{"formula": "a-Ir0.32Ge0.25Sb0.1Se0.33", "xc": "ML-r²SCAN+rVV10", "remark": "a learned potential made the glass", "formation energy per atom [eV/atom]": -0.3}
{"formula": "Br2HgO2Sr2", "sg": "C2/m", "xc": "ML-r²SCAN", "hole effective mass mh* [mₑ]": 3.1}
{"formula": "ORa5S4", "sg": "I4", "xc": "ML-r²SCAN and r²SCAN+rVV10", "optical dielectric constant": 4.4}
{"formula": "CMgN2", "sg": "R-3m", "case": "Cu substituting for Mg, at the defect's most favorable μ limit", "xc": "ML-r²SCAN with HSE06 band edges", "remark": "further charges may be stable", "ΔHf (EF = E_VBM + Eg/2) [eV]": 3.4}
{"formula": "B12Nb11W (1 1 0)", "sg": "Imm2", "xc": "ML-r²SCAN", "work function Φ [eV]": 4.2}
{"formula": "CuSiAsS", "sg": "R3m", "case": "Si vacancy, in the growth that favours it most", "xc": "ML-r²SCAN+rVV10 with HSE06 band edges", "remark": "further charges may be stable", "ΔHf (EF = E_VBM + Eg/2) [eV]": 2.3}
{"formula": "AlMgPd2Te4 (1 0 0)", "sg": "I-4", "xc": "ML-r²SCAN", "γ_surf [J/m²]": 0.4}
{"formula": "HfAu2", "sg": "P4/mmm", "xc": "ML-GGA-PBEsol", "G [GPa]": 52}
{"formula": "Al4BaP4Te (0 1 0)", "sg": "Cm", "xc": "ML-r²SCAN", "ionization energy [eV]": 4.8}
{"formula": "P63/mmc WS2(0001) on P63/mmc GaS(0001)", "xc": "ML-r²SCAN+rVV10 with HSE06 band edges", "VBM of WS2 relative to GaS [eV]": 0.7}
{"formula": "MnN6Re2W (3 1 4)", "sg": "Cmcm", "xc": "ML-r²SCAN", "γ_surf [J/m²]": 2.1}
{"formula": "a-Ge0.48As0.15Te0.37", "xc": "ML-r²SCAN with HSE06's shift", "remark": "a learned potential made the glass; this method failed a lab check", "predicted Tauc-plot optical bandgap [eV]": 0.4}
{"formula": "AlLu3S6", "sg": "R-3", "xc": "ML-r²SCAN", "isotropic average of the lattice thermal conductivity tensor at room temperature without isotopic disorder (phonon Boltzmann equation, r2SCAN meta-GGA) [W m-1 K-1]": 4}
{"formula": "In0.3125Ga0.6875As/In0.625Ga0.375As on AlAs(001)", "xc": "ML-HSE06 with spin–orbit coupling", "remark": "this method failed a lab check", "CBM of In0.625Ga0.375As relative to In0.3125Ga0.6875As [eV]": -0.2}
{"formula": "Cu2Se3SnY3", "sg": "C2/m", "xc": "ML-r²SCAN, quasi-harmonic to first order", "average linear CTE at room temperature (r2SCAN) [ppm/K]": 14}
{"formula": "AlLu2O6V", "sg": "P2_1/c", "xc": "ML-r²SCAN", "predicted bandgap energy [eV]": 0.7}